Approximate values from a learned model for real and hypothetical materials.

compound & symmetry & method & remark & result \\
\hline
junction between GaAs1−xSbx (x = 0.4375) and In0.5Al0.0625Ga0.4375As on a (001) AlAs0.6875P0.3125 substrate & - & ML-HSE06 + spin-orbit coupling & this method failed a lab check & electron barrier from the first layer into the second -0.44 eV \\
LaSi2Ni28Sb7 & Amm2, orthorhombic & ML-r²SCAN & - & formation energy -0.20 eV per atom \\